Surrogate-model predictions

We ran ML-estimated HSE06 on a defect pair of vanadium in an interstitial position and zinc at a substitutional site in Si and found that its complex binding energy for (Zn_Si-vanadium_i)⁺ from Zn_Si⁻ + vanadium_i²⁺ (energy cost of separating the pair) is 1.96 eV.
When the V_O defect immediately neighbouring the Hf_Si substitutional defect in orthorhombic Si2N2O is calculated with estimated HSE06, the binding energy (Fermi level at the valence band's top) is 1.37 eV.
We ran ML-estimated HSE06 on Re on Sr's site next to S on O's site in tetragonal SrTiO3 and found that its energy lowering upon pairing, Re_Sr(+3) + S_O(+4) → Re_Sr–S_O(+7) is 0.04 eV.
We ran estimated HSE06 on an extra Cl atom between lattice sites and W at a site normally held by Ce side by side in fluorite CeO2 (remark: shallow levels aren't counted) and found that its transition level above valence band (+3/+2) is 2.18 eV.
When La on Ga's site next to Mo on Ga's site in zinc-blende GaAs is calculated with ML-predicted HSE06 (remark: shallow levels aren't counted), the 0/-1 thermodynamic level (from VBM) is 1.18 eV.
We ran surrogate r2SCAN on C-site Ba with an adjacent C vacancy in the -4 charge state in 4H-SiC and found that its migration energy is 4.5 eV.
When an extra Na atom between lattice sites paired with one Zr atom in place of a host Hf atom at nearest-neighbour distance in ferroelectric orthorhombic HfO2 is calculated with estimated HSE06 (remark: shallow levels aren't counted), the transition level for +1/0 relative to the VBM is 5.31 eV.
We ran estimated HSE06 on the nearest-neighbour configuration of the Mn interstitial and one In atom in place of a host C atom in diamond and found that its charge-neutral pair binding energy is 4.88 eV.
When a single Te atom replacing O in the first coordination shell of a single O vacancy in m-ZrO2 is calculated with ML-HSE06 (remark: shallow levels aren't counted), the +6/+4 level, VBM-referenced is 0.64 eV.
When Ti at a Sc site next to a W_Sc substitution in bixbyite Sc2O3 is calculated with estimated HSE06, the complex binding energy, Ti_Sc(-1) + W_Sc(-2) → Ti_Sc–W_Sc(-3) is 0.05 eV.
We ran ML-predicted HSE06 on a complex of Br substituting for O and a F atom at an interstitial site in rutile SnO2 (remark: shallow levels aren't counted) and found that its depth of the +3/+2 level below the CBM is 2.74 eV.
When the nearest-neighbour configuration of F substituting for N and a single Y atom replacing Ga in hexagonal GaN is calculated with ML-estimated HSE06, the binding energy with pair and constituents neutral is 0.8 eV.
When the nearest-neighbour configuration of the Mg-on-Si substitution and a single Si vacancy in α-quartz SiO2 is calculated with ML-estimated HSE06 (remark: shallow levels aren't counted), the thermodynamic charge transition level (-2/-4) from the valence band is 5.88 eV.
We ran ML-predicted HSE06 on the P_F-V_F complex in fluorite CaF2 and found that its complex binding energy, P_F(+2) + v_F(+1) → P_F–v_F(+3) is 0.06 eV.
When a complex of Sn at a Ge site and a Ge atom at an interstitial site in germanium is calculated with ML-HSE06, the pair binding energy for a Fermi level at the valence band's top is 0.13 eV.
We ran ML-predicted HSE06 on a Ta_Al substitution beside a Si_N substitution in wurtzite AlN (P63mc) and found that its pair binding energy (Si_N(-1) + Ta_Al(+1) → Si_N–Ta_Al(0)) is 1.43 eV.
When the Zr_Hf-V_Hf pair in Hf0.5Zr0.5O2 in hafnia's polar orthorhombic form, with Hf and Zr in alternate (001) planes is calculated with estimated HSE06, the binding energy (positive if they attract) (Fermi level at the conduction band's bottom) is -0.23 eV.
When the Cl_i-Ni_i complex in α-Al2O3 is calculated with ML-predicted HSE06 (remark: shallow levels aren't counted), the position of the +1/0 level above the VBM is 4.2 eV.
We ran estimated HSE06 on B in interstitial configuration in charge state -1 in In2O3 (bixbyite) and found that its migration barrier is 2.01 eV.
We ran estimated HSE06 on the interstitial Cl atom with charge +1 in rock-salt MgO and found that its activation energy for migration is 1.51 eV.
When interstitial Re atoms in charge state +2 in TiO2 (I41/amd) (anatase) is calculated with ML-predicted r2SCAN, the migration energy is 1.71 eV.
We ran ML-predicted HSE06 on a vacancy of O next to a vacancy of Si in hafnon, HfSiO4 (remark: shallow levels aren't counted) and found that its charge transition level (-2/-3) below the conduction band minimum is 1.75 eV.
We ran estimated HSE06 on Mo on the Cd sublattice adjacent to a single B atom replacing Cd in zinc-blende CdTe (F-43m) and found that its binding energy with pair and constituents neutral is 0.1 eV.
When the N-on-As substitution directly beside interstitial Cr in cubic BAs (F-43m) is calculated with surrogate HSE06 (remark: shallow levels aren't counted), the charge transition level (0/-1) below the conduction band minimum is 0.21 eV.